These calculated values have been blurred a little, so none is exact.

Question: For a Σ7(123) grain boundary in Mo with a vacancy at the compressed site (2× supercell), what is the segregation energy per defect in approximate LDA (VASP, on a learned potential's structure)? Answer: about -1.7 eV.
Q: What is the approximate LDA (Quantum ESPRESSO, on a learned potential's structure) segregation energy per defect for a (10-11) grain boundary in Ru with B in hole 1 and B in hole 3? A: -1.7 eV.
Here the segregation energy per defect for a Σ5(210) grain boundary in Cu with S at interstitial site 3 and substitutional C at the tight site (2-fold supercell) is given by approximate DFT-r2SCAN as about -0.89 eV.
In this work, the segregation energy per defect for a Σ9(221) grain boundary in Cu with C in hole 1 and C in hole 3 and C for its roomy atom and C for its tight atom at the approximate DFT-r2SCAN level is -0.87 eV.
Applied to a (11-24) grain boundary in Ru with S in hole 2, approximate r2SCAN+rVV10 (VASP, on a learned potential's structure, coarse mesh) gives the segregation energy per defect as -2.1 eV.
Approximate DFT-r2SCAN segregation energy per defect for a Σ13(510) grain boundary in molybdenum with one oxygen atom occupying interstice 1 and another replacing the host atom at the expanded site: about -2.38 eV.
Entry for a Σ5 twist (100) grain boundary in Cu with its roomy atom taken out: approximate r2SCAN (Ansatz, on a learned potential's structure, mesh ang: 45) segregation energy per defect = -0.98 eV.
Approximate DFT-r2SCAN segregation energy per defect for a Σ3(111) grain boundary in Co with its tight atom taken out, in a 6-fold cell: -0.2 eV.
Using approximate LDA (VASP, on a learned potential's structure, mesh ang: 32), we find that the segregation energy per defect for the C-decorated Σ11(332) boundary in Mo (interstitial position 1) is -2.31 eV.
The value we adopt for the approximate r2SCAN (Ansatz, on a learned potential's structure, cutoff ev: 700, mesh ang: 32) segregation energy per defect of a Σ9(221) grain boundary in Cu with C at interstitial sites 1 and 3, O at the loose substitutional site and S at the tight substitutional site is -0.64 eV.
The entry for the Σ5(210) boundary of molybdenum with both its expanded and its compressed atomic site left vacant records the approximate r2SCAN (Ansatz, on a learned potential's structure, mesh ang: 32) segregation energy per defect as about -2.19 eV.
In approximate r2SCAN (VASP, on a learned potential's structure, mesh ang: 48), the segregation energy per defect associated with a Σ = 17 (223) CSL boundary in copper whose large-volume site is occupied by a substitutional sulfur impurity is 0.00 eV.
If approximate r2SCAN (Ansatz, relaxing) is used for the Cu Σ17(410) GB with S substituting for Cu at the small-volume site, the resulting segregation energy per defect is -0.68 eV.
With approximate r2SCAN (VASP, on a learned potential's structure, cutoff ev: 450, mesh ang: 32), the segregation energy per defect for Cu Σ27(115) GB (form 2) + S_i (site 1) is -0.29 eV.
Result for a Σ27(552) molybdenum grain boundary with the atom at its large-volume site removed, approximate DFT-r2SCAN level, segregation energy per defect: about -0.63 eV.
